Zn0.875Cd0.125Se/In0.5Al0.5Sb0.4375P0.5625 on GaAs(001) | ML-HSE06 + SOC (remark: this method failed a lab check) | conduction-band offset (In₀.₅Al₀.₅Sb₀.₄₃₇₅P₀.₅₆₂₅ minus Zn₀.₈₇₅Cd₀.₁₂₅Se) 0.17 eV
Zn₀.₁₈₇₅Cd₀.₁₂₅Mg₀.₆₈₇₅S₀.₇₅Se₀.₂₅/Si interface on Ge(110) | ML-HSE06 + SOC (remark: this method failed a lab check) | conduction-band offset (Si minus Zn₀.₁₈₇₅Cd₀.₁₂₅Mg₀.₆₈₇₅S₀.₇₅Se₀.₂₅) -0.38 eV
Al₀.₉₃₇₅Ga₀.₀₆₂₅As₀.₇₅Sb₀.₂₅/In₀.₄₃₇₅Ga₀.₅₆₂₅As₀.₅₆₂₅P₀.₄₃₇₅ interface on GaSb(001) | ML-HSE06 + SOC (remark: this method failed a lab check) | conduction-band offset (In₀.₄₃₇₅Ga₀.₅₆₂₅As₀.₅₆₂₅P₀.₄₃₇₅ minus Al₀.₉₃₇₅Ga₀.₀₆₂₅As₀.₇₅Sb₀.₂₅) -0.57 eV
AlGaAs (Al fraction 0.25)/AlGaAs (Al fraction 0.4375) interface on Al₀.₂₅Ga₀.₇₅Sb(110) | ML-HSE06 + SOC (remark: this method failed a lab check) | conduction-band offset (Al₀.₄₃₇₅Ga₀.₅₆₂₅As minus Al₀.₂₅Ga₀.₇₅As) 0.23 eV
InGaAs (In fraction 0.5)/Al₀.₁₂₅Ga₀.₈₇₅As₀.₆₂₅Sb₀.₃₇₅ interface on AlP₀.₈₇₅Sb₀.₁₂₅(110) | ML-HSE06 + SOC (remark: this method failed a lab check) | conduction-band offset (Al₀.₁₂₅Ga₀.₈₇₅As₀.₆₂₅Sb₀.₃₇₅ minus In₀.₅Ga₀.₅As) 0.33 eV
Al₀.₆₂₅Ga₀.₃₇₅As₀.₀₆₂₅Sb₀.₉₃₇₅/In₀.₆₂₅Al₀.₂₅Ga₀.₁₂₅P interface on InP(001) | ML-HSE06 + SOC (remark: this method failed a lab check) | conduction-band offset (In₀.₆₂₅Al₀.₂₅Ga₀.₁₂₅P minus Al₀.₆₂₅Ga₀.₃₇₅As₀.₀₆₂₅Sb₀.₉₃₇₅) -0.29 eV
In0.375Ga0.625As0.25Sb0.75/In0.0625Ga0.9375Sb on GaSb(110) | ML-HSE06 + SOC (remark: this method failed a lab check) | conduction-band offset (In₀.₀₆₂₅Ga₀.₉₃₇₅Sb minus In₀.₃₇₅Ga₀.₆₂₅As₀.₂₅Sb₀.₇₅) 0.31 eV
In₀.₃₇₅Al₀.₂₅Ga₀.₃₇₅N/AlN interface on InN(101̄0) | ML-HSE06 + SOC (remark: this method failed a lab check) | conduction-band offset (AlN minus In₀.₃₇₅Al₀.₂₅Ga₀.₃₇₅N) 1.35 eV
InAlP (In fraction 0.0625)/GaAs interface on In₀.₃₇₅Ga₀.₆₂₅As(110) | ML-HSE06 + SOC (remark: this method failed a lab check) | conduction-band offset (GaAs minus In₀.₀₆₂₅Al₀.₉₃₇₅P) -0.21 eV
Zn0.25Cd0.5Mg0.25Se/InP on InP(001) | ML-HSE06 + SOC (remark: this method failed a lab check) | conduction-band offset (InP minus Zn₀.₂₅Cd₀.₅Mg₀.₂₅Se) -0.06 eV
InAs/MgSSe (Se fraction 0.125) interface on GaSb(110) | ML-HSE06 + SOC (remark: this method failed a lab check) | conduction-band offset (MgS₀.₈₇₅Se₀.₁₂₅ minus InAs) 1.14 eV
In0.0625Ga0.9375As/AlAs0.25P0.75 on In0.3125Ga0.6875P(110) | ML-HSE06 + SOC (remark: this method failed a lab check) | conduction-band offset (AlAs₀.₂₅P₀.₇₅ minus In₀.₀₆₂₅Ga₀.₉₃₇₅As) -0.23 eV
AlAsP (P fraction 0.0625)/AlGaAs (Al fraction 0.875) interface on Al₀.₆₈₇₅Ga₀.₃₁₂₅As(001) | ML-HSE06 + SOC (remark: this method failed a lab check) | conduction-band offset (Al₀.₈₇₅Ga₀.₁₂₅As minus AlAs₀.₉₃₇₅P₀.₀₆₂₅) 0.09 eV
AlAsSb (Sb fraction 0.875)/InAlAs (In fraction 0.8125) interface on InP(110) | ML-HSE06 + SOC (remark: this method failed a lab check) | conduction-band offset (In₀.₈₁₂₅Al₀.₁₈₇₅As minus AlAs₀.₁₂₅Sb₀.₈₇₅) -0.60 eV
InAsP (P fraction 0.9375)/Al₀.₆₂₅Ga₀.₃₇₅As₀.₅Sb₀.₅ interface on In₀.₇₅Al₀.₂₅As(001) | ML-HSE06 + SOC (remark: this method failed a lab check) | conduction-band offset (Al₀.₆₂₅Ga₀.₃₇₅As₀.₅Sb₀.₅ minus InAs₀.₀₆₂₅P₀.₉₃₇₅) 0.73 eV
InGaAs (In fraction 0.4375)/InAs interface on InP(110) | ML-HSE06 + SOC (remark: this method failed a lab check) | conduction-band offset (InAs minus In₀.₄₃₇₅Ga₀.₅₆₂₅As) -0.07 eV
InAsSb (Sb fraction 0.125)/InAlAs (In fraction 0.6875) interface on In₀.₃₇₅Ga₀.₆₂₅As(001) | ML-HSE06 + SOC (remark: this method failed a lab check) | conduction-band offset (In₀.₆₈₇₅Al₀.₃₁₂₅As minus InAs₀.₈₇₅Sb₀.₁₂₅) 0.43 eV
Al₀.₅₆₂₅Ga₀.₄₃₇₅As₀.₈₁₂₅P₀.₁₈₇₅/In₀.₀₆₂₅Al₀.₉₃₇₅As₀.₀₆₂₅P₀.₉₃₇₅ interface on GaAs₀.₅₆₂₅P₀.₄₃₇₅(001) | ML-HSE06 + SOC (remark: this method failed a lab check) | conduction-band offset (In₀.₀₆₂₅Al₀.₉₃₇₅As₀.₀₆₂₅P₀.₉₃₇₅ minus Al₀.₅₆₂₅Ga₀.₄₃₇₅As₀.₈₁₂₅P₀.₁₈₇₅) -0.42 eV
AlAsSb (Sb fraction 0.5)/HgCdS (Hg fraction 0.1875) interface on In₀.₉₆₂₅Ga₀.₀₃₇₅P(110) | ML-HSE06 + SOC (remark: this method failed a lab check) | conduction-band offset (Hg₀.₁₈₇₅Cd₀.₈₁₂₅S minus AlAs₀.₅Sb₀.₅) -1.07 eV
GaAs0.5Sb0.5/Zn0.4375Cd0.5625S on Al0.75Ga0.25As(110) | ML-HSE06 + SOC (remark: this method failed a lab check) | conduction-band offset (Zn₀.₄₃₇₅Cd₀.₅₆₂₅S minus GaAs₀.₅Sb₀.₅) -0.33 eV
AlAsSb (Sb fraction 0.5625)/CdTe interface on InP(001) | ML-HSE06 + SOC (remark: this method failed a lab check) | conduction-band offset (CdTe minus AlAs₀.₄₃₇₅Sb₀.₅₆₂₅) -0.35 eV
GaAsP (P fraction 0.3125)/InGaAs (In fraction 0.3125) interface on GaAs(110) | ML-HSE06 + SOC (remark: this method failed a lab check) | conduction-band offset (In₀.₃₁₂₅Ga₀.₆₈₇₅As minus GaAs₀.₆₈₇₅P₀.₃₁₂₅) -0.34 eV
GaAs/GaAsP (P fraction 0.8125) interface on ZnSe(001) | ML-HSE06 + SOC (remark: this method failed a lab check) | conduction-band offset (GaAs₀.₁₈₇₅P₀.₈₁₂₅ minus GaAs) 0.14 eV
MgSTe (Te fraction 0.75)/GaSb interface on CdTe(001) | ML-HSE06 + SOC (remark: this method failed a lab check) | conduction-band offset (GaSb minus MgS₀.₂₅Te₀.₇₅) -0.91 eV
In₀.₅Al₀.₄₃₇₅Ga₀.₀₆₂₅P/InGaAs (In fraction 0.0625) interface on GaAs(001) | ML-HSE06 + SOC (remark: this method failed a lab check) | conduction-band offset (In₀.₀₆₂₅Ga₀.₉₃₇₅As minus In₀.₅Al₀.₄₃₇₅Ga₀.₀₆₂₅P) -0.26 eV
InAlP (In fraction 0.625)/InGaP (In fraction 0.3125) interface on GaAs(001) | ML-HSE06 + SOC (remark: this method failed a lab check) | conduction-band offset (In₀.₃₁₂₅Ga₀.₆₈₇₅P minus In₀.₆₂₅Al₀.₃₇₅P) -0.04 eV
InGaAs (In fraction 0.875)/In₀.₈₇₅Ga₀.₁₂₅As₀.₆₈₇₅P₀.₃₁₂₅ interface on AlAs₀.₁₈₇₅P₀.₈₁₂₅(001) | ML-HSE06 + SOC (remark: this method failed a lab check) | conduction-band offset (In₀.₈₇₅Ga₀.₁₂₅As₀.₆₈₇₅P₀.₃₁₂₅ minus In₀.₈₇₅Ga₀.₁₂₅As) 0.13 eV
SiGe (Ge fraction 0.25)/In₀.₆₂₅Al₀.₁₈₇₅Ga₀.₁₈₇₅As₀.₃₇₅Sb₀.₆₂₅ interface on InP₀.₇₅Sb₀.₂₅(001) | ML-HSE06 + SOC (remark: this method failed a lab check) | conduction-band offset (In₀.₆₂₅Al₀.₁₈₇₅Ga₀.₁₈₇₅As₀.₃₇₅Sb₀.₆₂₅ minus Si₀.₇₅Ge₀.₂₅) 0.58 eV
AlGaN (Al fraction 0.6875)/InAlN (In fraction 0.25) interface on AlN(0001) | ML-HSE06 + SOC (remark: this method failed a lab check) | conduction-band offset (In₀.₂₅Al₀.₇₅N minus Al₀.₆₈₇₅Ga₀.₃₁₂₅N) -0.93 eV
In₀.₄₃₇₅Al₀.₄₃₇₅Ga₀.₁₂₅Sb/GaAsSb (Sb fraction 0.5) interface on InP(110) | ML-HSE06 + SOC (remark: this method failed a lab check) | conduction-band offset (GaAs₀.₅Sb₀.₅ minus In₀.₄₃₇₅Al₀.₄₃₇₅Ga₀.₁₂₅Sb) -0.19 eV
Si₀.₇₈₁₂₅Ge₀.₁₅₆₂₅Sn₀.₀₆₂₅/SiGe (Ge fraction 0.15625) interface on Si(110) | ML-HSE06 + SOC (remark: this method failed a lab check) | conduction-band offset (Si₀.₈₄₃₇₅Ge₀.₁₅₆₂₅ minus Si₀.₇₈₁₂₅Ge₀.₁₅₆₂₅Sn₀.₀₆₂₅) 0.11 eV
ZnSTe (Te fraction 0.875)/InAlSb (In fraction 0.4375) interface on GaSb(110) | ML-HSE06 + SOC (remark: this method failed a lab check) | conduction-band offset (In₀.₄₃₇₅Al₀.₅₆₂₅Sb minus ZnS₀.₁₂₅Te₀.₈₇₅) 0.05 eV